None of the values below was calculated or measured; each is a machine-learned estimate of what the named method would yield. Some random noise has been added.

ML-r2SCAN puts the relaxed work of adhesion for the Re(0001)-on-NbN(001) (rock salt structure) interface carrying O impurities at 1.0e15 cm⁻² (remark: not checked against measurements) at 1.2 J/m².
If ML-r2SCAN is used for the interface between Sn(100) and VC(110) (rock salt structure) containing 4.1e14 B atoms per square centimetre (remark: not checked against measurements), the resulting relaxed work of separation is 0.6 J/m².
The work of separation (relaxed, with the impurity staying on whichever surface gives the lower energy) obtained with ML-r2SCAN+rVV10 for an overlayer of Cu(111) on YTaO4(010) (M′-fergusonite structure) with 0.40 ML of B at the buried interface (remark: this method failed a lab check: a work of adhesion's change between two substrates) is about 0.8 J/m².
The ML-r2SCAN work of separation (relaxed separated slabs minus the joined interface, per unit area, with the impurity on its preferred side) for In(101) bonded to V-ended VB2(0001) (aluminium diboride structure) with 8.6 atoms/nm² of H in between (remark: not checked against measurements) is 1.42 J/m2.
Evaluating the work of separation (relaxed, with the impurity staying on whichever surface gives the lower energy) for Li(110) bonded to Mo2C(111) (ζ-Fe2N structure) with N at a coverage of 0.42 ML in between (remark: this method has passed no lab check, and failed one on pairs that react) with ML-r2SCAN+rVV10 gives 3.1 J/m².
The predicted impurity-modified work of separation for TiO2-ended SrTiO3(001) (cubic perovskite structure) covered first with an amount of C equivalent to 1/2 ML and then with NiAl(110) (remark: this method failed a lab check: a work of adhesion's change between two substrates), using ML-r2SCAN+rVV10, is 1.22 J/m².
Modelling TiN(001) bonded to M′-fergusonite-type YTaO4(010) with 8.7e14 Cr atoms per square centimetre in between (remark: not checked against measurements) with ML-r2SCAN, one finds that the relaxed work of separation (cost per unit area of detaching the film, with the impurity on the more favourable face) is 1.6 J/m2.
Next is Ir(111) on α-silicon nitride-type Si3N4(0001) with 1.9e14 atoms/cm² of S where the two meet (remark: this method failed its lab check), where ML-r2SCAN+rVV10 puts the relaxed work of separation (cost per unit area of detaching the film, with the impurity on the more favourable face) at about 1.7 J/m2.
We consider Cr(110) deposited over Cl at a dose of 1.3e15 cm^-2 on Si2N2O(110) (sinoite structure) (remark: this method failed its lab check), for which the ML-r2SCAN+rVV10 interfacial work of separation (both surfaces relaxed, impurity retained by the one that binds it more strongly) is 0.6 J/m².
Checked the ML-r2SCAN work of separation for an overlayer of Rh(111) on rutile-type IrO2(110) with N at an areal density of 6.7 nm^-2 at the buried interface (remark: not checked against measurements) and got 0.95 J/m².
For Sn(100) bonded to AlF3(01-12) (rhombohedral trifluoride structure) with 7.3 Mn atoms per square nanometre in between (remark: not checked against measurements), the relaxed separation work at the ML-r2SCAN level of theory is 0.1 J/m².
What does ML-r2SCAN+rVV10 give for the separation energy per unit area (after relaxation, impurity kept on the side that minimizes the energy) of the Cr(110)/SiO2(101) (α-cristobalite structure) junction incorporating 4.1 C atoms per square nanometre (remark: this method failed a lab check: a work of adhesion's change between two substrates)? 0.6 J/m2.
The ML-r2SCAN+rVV10 prediction for the relaxed work of separation (impurity left on the energetically preferred surface) of the Pt(001)-on-GaPO4(01-12) (berlinite structure) interface carrying Mn at 6.7 atoms per nm² (remark: this method failed a lab check: a work of adhesion's change between two substrates) is 1.0 J/m².
In ML-r2SCAN+rVV10, the work of separation after relaxation associated with the TiAl(101)/CrB-type TaB(111) stack with 0.79 ML of C between the layers (remark: this method has passed no lab check, and failed one on pairs that react) is about 4.29 J/m².
Using ML-r2SCAN+rVV10, we find that the work of separation for the Tl(0001)-on-rock salt-type TiC(001) interface carrying H at 6.0 atoms per nm² (remark: this method has passed no lab check, and failed one on pairs that react) is about 0.7 J/m2.
The ML-r2SCAN+rVV10 data give the interfacial work of separation for an interface holding B at 9.8 atoms per nm² between Mo(110) and N-ended ε-Fe2N-type Ta2N(11-21) (remark: this method has passed no lab check, and failed one on pairs that react) as 3.19 J/m².
The interfacial work of separation obtained with ML-r2SCAN for the Sn(100)/TaSi2(10-11) (C40 structure) interface after the addition of 0.83 ML of F (remark: not checked against measurements) is 0.5 J/m².
